Properties predicted by machine learning for real and hypothetical materials (not simulated directly)

When Ti2AlN on BeTe(001) is calculated with ML-r2SCAN, the γ_int is -0.32 J m⁻².
We ran ML-r2SCAN on AlGaN₂(000-1) covered by Ti₂Ga and found that its γ_int is -0.78 J m⁻².
We ran ML-r2SCAN on Mg2Er on InGaAs2(110) and found that its γ_int is -1.30 J m⁻².
When BeTe(110) covered by YSb is calculated with ML-r2SCAN, the γ_int is -0.15 J m⁻².